Machine-learning estimates, not calculations

Task: estimate the ML-HSE06 result for Co hopping between interstitial positions in bixbyite Y2O3 (space group Ia-3, no. 206) (charge state 0).
Answer: migration barrier 0.8 eV

Q: What does surrogate r2SCAN give for migration of the Cl_O–Vac_O pair in hexagonal La2O3 (space group P-3m1, no. 164) (charge state +1)?
A: The migration barrier is 2.5 eV.

Task: estimate the ML-estimated r2SCAN result for Hf hopping between interstitial positions in orthorhombic YF3 (space group Pnma, no. 62) (charge state +2).
Answer: migration barrier 1.76 eV

Task: estimate the ML-estimated r2SCAN result for Ti migration by the interstitial mechanism in Ge (space group Fd-3m) (diamond-cubic, charge 0).
Answer: migration barrier 1.2 eV

Task: estimate the estimated HSE06 result for Y hopping between interstitial positions in hexagonal BN (space group P6_3/mmc, no. 194) (charge state +3).
Answer: migration barrier 0.86 eV

Q: What does ML-r2SCAN give for Se hopping between interstitial positions in orthorhombic Si2N2O (space group Cmc2_1, no. 36) (charge state 0)?
A: The migration barrier is 0.65 eV.

Task: estimate the ML-r2SCAN result for Br hopping between interstitial positions in garnet Y3Al5O12 (space group Ia-3d, no. 230) (charge state +1).
Answer: migration barrier 1.09 eV

Q: What does surrogate HSE06 give for migration of the Cu_Ga–Vac_Ga pair in GaN (charge state -5)?
A: The migration barrier is 2.1 eV.

Task: estimate the ML-r2SCAN result for migration of the Ni_Ca–Vac_Ca pair in fluorite-type CaF2 (space group Fm-3m, no. 225) (charge state -2).
Answer: migration barrier 1.87 eV

Q: What does surrogate r2SCAN give for migration of the La_C–Vac_C pair in diamond-cubic C (space group Fd-3m, no. 227) (charge state -2)?
A: The migration barrier is 8.85 eV.

Task: estimate the ML-predicted r2SCAN result for Ti migration by the interstitial mechanism in ZnSe (space group F-43m) (zinc-blende, charge +4).
Answer: migration barrier 1.73 eV

Task: estimate the ML-estimated r2SCAN result for migration of the O_Nb–Vac_Nb pair in Nb.
Answer: migration barrier 1.02 eV

Task: estimate the ML-predicted r2SCAN result for Ru hopping between interstitial positions in polar orthorhombic HfO2 (space group Pca2_1, no. 29) (charge state +2).
Answer: migration barrier 2.98 eV

Q: What does estimated r2SCAN give for Co hopping between interstitial positions in anatase TiO2 (space group I4_1/amd, no. 141) (charge state +1)?
A: The migration barrier is 0.85 eV.

Task: estimate the surrogate HSE06 result for migration of the P_O–Vac_O pair in wurtzite BeO (space group P6_3mc, no. 186) (charge state -1).
Answer: migration barrier 5.49 eV

Task: estimate the ML-predicted HSE06 result for Ni hopping between interstitial positions in Si (charge state +1).
Answer: migration barrier 0.21 eV